Estimates for ideal, clean interfaces

We ran ML-estimated r²SCAN+rVV10 on SrRuO$_3$ (010) on ZrH$_2$ (101) and found that its ideal work of separation (W$_{sep}$) is 3.79 J/m2.
We ran ML-estimated r²SCAN+rVV10 on Ti$_4$O$_5$ (100) on NbRu (110) and found that its ideal work of separation (W$_{sep}$) is 3.85 J/m2.
When Pnma Nb2C(100) on P4/mmm CuAu(110) is calculated with ML-estimated r²SCAN+rVV10, the ideal work of separation (W$_{sep}$) is 3.07 J/m2.
When YPt$_3$ (100) on CoSi$_2$ (110) is calculated with ML-estimated r²SCAN+rVV10, the ideal work of separation (W$_{sep}$) is 4.2 J/m2.
When Cu (111) on TiGe$_2$ (001) is calculated with ML-estimated r²SCAN+rVV10, the ideal work of separation (W$_{sep}$) is 2.92 J/m2.
When Hf$_5$Al$_3$N (10$\bar{1}$0) on AlP (110) is calculated with ML-estimated r²SCAN+rVV10 (remark: this method failed a lab check: work of separation), the ideal work of separation (W$_{sep}$) is 1.99 J/m2.
We ran ML-estimated r²SCAN+rVV10 on P-6m2 MoC(10-10) on Pnma YAlO3(001) (remark: this method failed a lab check: work of separation) and found that its ideal work of separation (W$_{sep}$) is 1.4 J/m2.
When TiAl$_3$ (112) on NiS (10$\bar{1}$1) is calculated with ML-estimated r²SCAN+rVV10, the ideal work of separation (W$_{sep}$) is 2.56 J/m2.
We ran ML-estimated r²SCAN+rVV10 on I4/m Nb5Te4(110) on R-3m CuFeO2(01-12) (remark: this method failed a lab check: work of separation) and found that its ideal work of separation (W$_{sep}$) is 0.77 J/m2.
When TiTe$_2$ (0001) on Ta$_2$Si (101) is calculated with ML-estimated r²SCAN+rVV10, the ideal work of separation (W$_{sep}$) is 1.36 J/m2.
When Pd$_4$Se (001) on HfW$_2$ (110) is calculated with ML-estimated r²SCAN+rVV10, the ideal work of separation (W$_{sep}$) is 5.5 J/m2.
When TiRu (110) on AgInSe$_2$ (110) is calculated with ML-estimated r²SCAN+rVV10 (remark: this method failed a lab check: work of separation), the ideal work of separation (W$_{sep}$) is 2.27 J/m2.
We ran ML-estimated r²SCAN+rVV10 on I4/mmm VNi3(101) on Cmcm NiB(111) and found that its ideal work of separation (W$_{sep}$) is 5.01 J/m2.
We ran ML-estimated r²SCAN+rVV10 on Fm-3m NdSe(100) on Pnnm CuSe2(101) and found that its ideal work of separation (W$_{sep}$) is 1.59 J/m2.
When InTe (110) on ScPt$_3$ (110) is calculated with ML-estimated r²SCAN+rVV10, the ideal work of separation (W$_{sep}$) is 2.51 J/m2.
We ran ML-estimated r²SCAN+rVV10 on CoSn (10$\bar{1}$0) on FeAs$_2$ (010) (remark: this method failed a lab check: work of separation) and found that its ideal work of separation (W$_{sep}$) is 2.62 J/m2.